Machine-learning estimates for real and hypothetical materials (not calculations):

vlasovite (Na$_2$ZrSi$_4$O$_{11}$) [#15]; ML-r²SCAN; electron density of states mass: 0.9 m_e